Learned estimates of DFT results for materials that may not exist

yttrium silver oxide YAgO$_2$ (space group Pnma) / ML-r2SCAN / r2SCAN electronic dielectric constant 4.88
amorphous Fe21B26Co53 / ML-r2SCAN (remark: a learned potential made the glass) / density 7.91 g/cm3
Sb$_2$GeSnAs$_4$ (space group I-4) / ML-r2SCAN / electronic part of the relative permittivity (ε$_{el}$) 18.2
gadolinium molybdate (Gd$_2$Mo$_3$O$_{12}$) (space group P2$_1$/c), $\mathrm{Ca_{Gd}}$ center / an ML model of the study of a defect (r2SCAN, against HSE06's band edges, with one trapped carrier's self-interaction removed) (remark: further charges may be stable) / ΔH$_f$ of the defect at E$_F$ = E$_{VBM}$ + E$_g$/2 in its most favorable growth limit 0.94 eV
lutetium bismuth antimonide Lu$_3$BiSb$_2$ (space group P-3m1) / ML-r2SCAN / formation energy per atom -1.13 eV/atom
NiPd2ZnAl2 (space group Pmc21) / ML-r2SCAN / shear modulus 45.4 GPa
thallium hexafluoroaluminate (Tl$_3$AlF$_6$) (space group R-3) / ML-r2SCAN / predicted energy gap 4.10 eV
Mo$_2$SO$_3$ (space group P3m1) / ML-HSE06+D3 / predicted energy gap 1.46 eV
2L-CrOsTe$_4$ / ML-r2SCAN+rVV10 (remark: this method failed a lab check) / work of adhesion 0.427 J/m2
Ge$_{0.21875}$Si$_{0.78125}$/Ge$_{0.5625}$Si$_{0.4375}$ heterojunction, coherently strained to (110)-oriented Si / ML-HSE06 with spin–orbit coupling (remark: this method failed a lab check) / valence band offset E$_v$(Si$_{0.78125}$Ge$_{0.21875}$) − E$_v$(Si$_{0.4375}$Ge$_{0.5625}$) -0.37 eV
amorphous Ge57Se26Te17 / ML-r2SCAN with HSE06's shift (remark: a learned potential made the glass; this method failed a lab check) / predicted E$_{Tauc}$ 0.46 eV
calcium bismuth iron sulfide Ca$_2$BiFeS$_5$ (space group Pnma), (203) surface / ML-r2SCAN / VBM depth below vacuum 5.25 eV
NiAl(110) on ZnO(10−10) (wurtzite structure) / ML-r2SCAN+rVV10 (remark: this method failed a lab check) / interfacial work of separation 1.67 J/m2
BeGeP$_{4}$SnZn (space group I$\bar{4}$), temperature: 300 / ML-r2SCAN / κ$_L$ (avg., isotopically pure, 300 K, r2SCAN-BTE) 36 W/m·K
Cs$_2$HgO$_2$ (001) covered by Pt (111) / ML-r2SCAN+rVV10 (remark: this method failed a lab check) / interfacial work of separation 0.51 J/m2
P21/c La2Si2O7(001) on P-43m Cu3TaSe4(100) / ML-r2SCAN+rVV10 (remark: this method failed a lab check) / interfacial work of separation 0.74 J/m2